# Neural-network predictions for real and hypothetical materials (not simulated directly)

| crystal | space group | case | method | remark | result |
|---|---|---|---|---|---|
| Zr5Sn3N | P6_3/mcm, no. 193 | - | ML-r2SCAN | - | formation energy -1.0 eV/atom |
| YCu3 | Pmma | (001) surface | ML-r2SCAN+rVV10 | - | work function φ 3.5 eV |
| 1L-HfSe2/MoSi2(110) | - | - | ML-r2SCAN+rVV10 with HSE06 band edges | this method failed a lab check | n-type SBH 0.2 eV |
| Mo(110) on top of TiSi2(010) (C49 type) | - | - | ML-r2SCAN+rVV10 | this method failed a lab check | work of separation 4.3 J/m^2 |